compound	space group	case	theory	remark	result
1L-GeSe supported on PdTe2	-	-	ML-r2SCAN+rVV10 with HSE06 band edges	this method failed a lab check	Φ_Bn 1.30 eV
TiSr2SiO6	I4_1/amd	-	ML-r2SCAN	-	electronic contribution to the dielectric constant from r2SCAN 4.57
AgSbO3–Ag0.5K0.5SbO3 heterointerface grown on KNbO3(001)	-	-	an ML model of a dielectric-dependent hybrid + spin-orbit coupling	this method failed a lab check	conduction-band edge of K0.5Ag0.5SbO3 above that of AgSbO3 -0.05 eV
CaGa2SiAs4	P-1	As vacancy, in the growth that favours it most	ML-r2SCAN with HSE06 band edges	further charges may be stable	formation energy for E_F in the middle of the band gap 1.92 eV
lithium chromium indium oxide (Li3Cr2InO6)	P-1	-	ML-HSE06	-	estimated E_g 4.75 eV
Al0.8125In0.1875P–GaSb0.3125As0.6875 heterointerface grown on InP(001)	-	-	ML-HSE06 + spin-orbit coupling	this method failed a lab check	conduction-band edge of GaAs0.6875Sb0.3125 above that of In0.1875Al0.8125P -0.06 eV
Al(001) in contact with rock salt-structured CaO(110)	-	-	ML-r2SCAN+rVV10 with HSE06 band edges	-	Φ_Bn 1.25 eV
SrPd2 intermetallic	Pnma	-	ML-r2SCAN	-	incompressibility 76 GPa
Mn5Fe3Co13 intermetallic	I4/mmm	-	ML-r2SCAN	-	formation energy -0.09 eV/atom
Nb6CuPt intermetallic	Pm-3	(110) face	ML-r2SCAN	-	WF 3.95 eV
strontium tin oxide (Sr2SnO4)	Cmce	Al on the Sn site (AlSn)	ML-r2SCAN with HSE06 band edges	further charges may be stable	(0/−1) CTL above the VBM 1.44 eV
a-As0.5S0.5	-	-	ML-r2SCAN+D3	a learned potential made the glass	estimated energy gap excluding band tails 1.92 eV
gadolinium zirconium phosphide (GdZr6P13)	I-43d	-	ML-r2SCAN	without LO-TO splitting	top zone-centre optical mode 411 1/cm
cubic LaMg2(110)/rhombohedral ZnTiO3(10-14) interface	-	-	ML-r2SCAN+rVV10 with HSE06 band edges	this method failed a lab check	Φ_Bn 0.64 eV
Ca10O26As6	Pmma	neutral As vacancy (VAs), As-rich	ML-r2SCAN	-	energy of formation 8.17 eV
a-HfO2-La2O3-Al2O3 (16.4 mol% La2O3 and 9.4 mol% Al2O3, balance HfO2)	-	-	ML-r2SCAN+rVV10	a learned potential made the glass	mass density ρ_m 7.77 g/cm³